Estimates, from a fitted model

Columns: ML-estimated Young modulus [GPa]; ML-estimated Debye temperature [kelvin]; ML-estimated bulk modulus B [gigapascals]
CsTi₂BiO₆: 120 340 75
Al₀.₈Mn₆.₃₂Nb₀.₂₆₄Ta₀.₆₁₆: 210 420 143
YGeSi: 120 350 85
CsN8: 18 190 16.0
NiZrWC₃ (#225): 370 560 270
FeBaMo: 48 180 43.5
Ti₀.₅Zr₀.₅B₂: 547 1000 241
Ca₆V₄C₇N₃: 150 500 107
Mo₀.₃₆Ru₀.₆₄: 340 440 290
IrGe₂: 110 250 166
CoMg₂F₇: 110 520 76
Er2Si2S7: 67 290 54
RbSb(CrO4)2: 40 260 26.1
FePRuO: 220 410 181
CaVSb₂RhAu: 90 220 89
Ag₂Se₀.₉S₀.₁: 32 150 63
Pd₀.₆₉Mn₁.₃₁Si: 170 390 122
HBiSeO: 52 200 52
Ga₀.₀₆Cu₂Sn₀.₉₄Te₃: 49 200 43.6
Cr₂C (dichromium carbide): 330 660 242
Li₈Hf₃Ge₅: 100 320 64
Ti₀.₅₁Al₀.₄₉N: 460 930 257
SiAg: 100 310 92
Pt0.8Rh0.2: 200 260 265